1. sodium thallium tantalum oxide (NaTlTa$_2$O$_7$) (space group Imma), nitrogen substitutional on oxygen: ML-HSE06 (remark: further charges may be stable) transition level above valence band (0/-1) 1.48 eV
2. cesium thallium titanium fluoride (CsTlTiF$_6$) (space group P312): ML-r2SCAN (remark: without LO-TO splitting) highest zone-center phonon frequency 579 cm-1
3. a-SiO$_2$/(W,Zr)O$_x$/a-HfO$_2$ (interlayer with W:Zr = 50:50 and 10.9×10¹⁴ cations cm⁻²): ML-r2SCAN (remark: a learned potential made the glass; this method failed a lab check; the HfO2 is largely crystalline) threshold shift -0.150 V
4. ScMg$_2$PN$_4$ (space group Pmn2$_1$): an ML model of a calculation of effective masses (r2SCAN on HSE06's structure, without spin-orbit coupling) mean hole mass 1.81 mₑ
5. Mg$_2$PN$_3$ (space group Cc), neutral nitrogen monovacancy, N-rich conditions: ML-r2SCAN formation energy 4.05 eV
6. β-(In$_{0.25}$Ga$_{0.75}$)$_2$O$_3$/β-AlIn$_{0.5}$Ga$_{0.5}$O$_3$ heterostructure grown on β-Ga$_2$O$_3$(001): an ML model of a dielectric-dependent hybrid+SOC (remark: this method failed a lab check) electron barrier from the first layer into the second 0.46 eV
7. K$_5$Fr$_2$O$_2$Br$_3$ (space group P$\bar{1}$): ML-HSE06 estimated band gap 2.11 eV
8. MgCd3Te4 (space group P-43m), (100) surface, from the bulk band edges: ML-r2SCAN ionization energy 5.58 eV
9. amorphous Mo61La29Al10 oxynitride with 50% N: ML-r2SCAN+rVV10 (remark: a learned potential made the glass) density 5.80 g/cm³
10. Mn6P2S (space group P-62m): ML-r2SCAN+rVV10 bulk modulus 98 GPa
11. GaMg in contact with HfSiO$_4$: ML-r2SCAN (remark: a learned potential made the glass; this method failed a lab check) effective work function 3.73 eV
12. zinc indium gallium oxide (Zn$_5$InGaO$_8$) (space group P2$_1$/m), (012) surface plane, from the bulk band edges: ML-HSE06 ionization energy 7.02 eV
13. Nb3Mo3Al2 (space group Pmm2): ML-r2SCAN plasma frequency 3.14 eV
14. potassium praseodymium cadmium sulfide (KPrCd$_2$S$_4$) (space group P$\bar{3}$m1): ML-r2SCAN electronic permittivity by r2SCAN 4.99
15. C$_6$H$_6$AgLiN$_4$ (space group P2$_1$/c): ML-r2SCAN and r2SCAN+rVV10 electronic permittivity 2.81
16. crystalline Hf3VN4 on amorphous HfO2: ML-r2SCAN (remark: a learned potential made the glass) unrelaxed work of separation 2.47 J/m²
17. TaCo$_2$GeRh$_2$ (space group I4/mmm): ML-r2SCAN bulk modulus 228 GPa
18. MgAg$_2$GeO$_4$ (space group I$\bar{4}$), phosphorus substitutional on oxygen: ML-HSE06 (remark: further charges may be stable) transition level above valence band (+1/0) 0.94 eV
19. melt-quenched amorphous Te-Se (48 at.% Se, balance Te): ML-r2SCAN+rVV10 (remark: a learned potential made the glass) Young's modulus 16.7 GPa
20. sodium silver palladium fluoride (NaAg$_2$PdF$_5$) (space group P4/mbm), (110) surface plane, from the bulk band edges: ML-HSE06 ionization energy 6.74 eV
21. monolayer PdS$_2$ contacted by Y(0001): ML-r2SCAN+rVV10 with HSE06 band edges (remark: this method failed a lab check) electron barrier 1.17 eV
22. melt-quenched amorphous Si$_{0.843}$N$_{0.157}$:H (11 at.% H, 2.235 g/cm3): ML-r2SCAN+rVV10 (remark: a learned potential made the glass) formation energy -0.01 eV/atom
23. BiFeO3 (space group R3c), Bi vacancy, in the growth that favours it most: ML-r2SCAN with HSE06 band edges (remark: further charges may be stable) formation energy with Fermi level in mid gap 1.42 eV
24. Ag-Zn-La compound Ag$_6$ZnLa$_3$ (space group P2$_1$/m), (101) surface plane: ML-r2SCAN adsorption energy of H2O by r2SCAN -0.85 eV
25. Ca5Al2Bi6 (space group Pbam), (211) surface: ML-BEEF-vdW, on RPBE's structures adsorption energy of CO by BEEF-vdW -0.59 eV
26. copper gold telluride (CuAuTe$_2$) (space group C2/m): ML-r2SCAN+rVV10 bulk modulus 41.3 GPa
27. barium strontium zinc selenide (BaSrZn$_6$Se$_8$) (space group P6$_3$/mmc): ML-r2SCAN+rVV10 hole mass 0.78 m_e
28. melt-quenched amorphous tellurium lanthanum zirconium oxide (La/(Te+La+Zr) = 0.3, Zr/(Te+La+Zr) = 0.12): ML-r2SCAN+rVV10 (remark: a learned potential made the glass) Young's modulus 50.9 GPa
29. Rb$_2$Mg$_2$(C$_2$O$_4$)$_3$·2H$_2$O (space group P2$_1$/c): ML-r2SCAN+rVV10 mean electron effective mass 8.2 m_e
30. Au(111)/Al-terminated V$_2$AlC(0001) stack: ML-r2SCAN+rVV10 (remark: this method failed a lab check) work of separation 3.06 J/m²
31. francium molybdenum oxide (Fr$_2$Mo$_2$O$_7$) (space group P$\bar{1}$): ML-r2SCAN (remark: without LO-TO splitting) highest zone-center phonon frequency 949 cm-1
32. scandium cobalt boride (ScCo$_2$B$_2$) (space group P3m1), (11$\bar{2}$0) surface plane: ML-r2SCAN work function 4.11 eV